Machine-learning estimates, not calculations

| Crystal | Space group | Case | Method | Remark | Result |
|---|---|---|---|---|---|
| baddeleyite-type HfO<sub>2</sub> | - | Fe–Sn defect pair (Fe<sub>i</sub>–Sn<sub>Hf</sub>) | ML-HSE | shallow levels aren't counted | (3+/2+) level's depth below the conduction band minimum 3.87 eV |
| tetragonal SrTiO<sub>3</sub> | - | vacancy–Ga defect pair (V<sub>Sr</sub>–Ga<sub>Sr</sub>) | estimated HSE | shallow levels aren't counted | (1+/1−) level's depth below the conduction band minimum 2.75 eV |
| 2H-MoS<sub>2</sub> | P6<sub>3</sub>/mmc, hexagonal | W–Na defect pair (W<sub>Mo</sub>–Na<sub>Mo</sub>) | ML-predicted HSE | shallow levels aren't counted | (1−/2−) level's depth below the conduction band minimum 0.79 eV |
| alpha-Al2O3 | R-3c | Cl on O's site next to interstitial Cu | estimated HSE | shallow levels aren't counted | (3+/2+) level's depth below the conduction band minimum 5.82 eV |
| InGaZnO<sub>4</sub> | P2/m, monoclinic | vacancy–Cd defect pair (V<sub>Ga</sub>–Cd<sub>In</sub>), long-range-ordered alloy | ML-predicted HSE | shallow levels aren't counted | (3−/4−) level's depth below the conduction band minimum 0.82 eV |
| wurtzite GaN | P6<sub>3</sub>mc, hexagonal | N–C defect pair (N<sub>Ga</sub>–C<sub>Ga</sub>) | estimated HSE | shallow levels aren't counted | (2+/1+) level's depth below the conduction band minimum 1.9 eV |
| ordered Hf<sub>0.5</sub>Zr<sub>0.5</sub>O<sub>2</sub> | Pc, monoclinic | Ta–In defect pair (Ta<sub>Hf</sub>–In<sub>Hf</sub>), long-range-ordered alloy | ML-predicted HSE | shallow levels aren't counted | (1−/2−) level's depth below the conduction band minimum 0.36 eV |
| c-In<sub>2</sub>O<sub>3</sub> | - | Mn–F defect pair (Mn<sub>In</sub>–F<sub>O</sub>) | ML-predicted HSE | shallow levels aren't counted | (3+/2+) level's depth below the conduction band minimum 2.49 eV |
| cubic Y<sub>2</sub>O<sub>3</sub> | - | vacancy–W defect pair (V<sub>O</sub>–W<sub>Y</sub>) | ML-estimated HSE | shallow levels aren't counted | (5+/4+) level's depth below the conduction band minimum 4.01 eV |
| zircon (ZrSiO<sub>4</sub>) | - | Se–La defect pair (Se<sub>O</sub>–La<sub>Zr</sub>) | surrogate HSE | shallow levels aren't counted | (4+/3+) level's depth below the conduction band minimum 6.22 eV |
| baddeleyite (ZrO<sub>2</sub>) | - | N–Cl defect pair (N<sub>i</sub>–Cl<sub>O</sub>) | ML-HSE | shallow levels aren't counted | (3+/2+) level's depth below the conduction band minimum 3.45 eV |
| anatase (TiO<sub>2</sub>) | - | Zr–Zn defect pair (Zr<sub>Ti</sub>–Zn<sub>Ti</sub>) | ML-HSE | shallow levels aren't counted | (2+/1+) level's depth below the conduction band minimum 3.14 eV |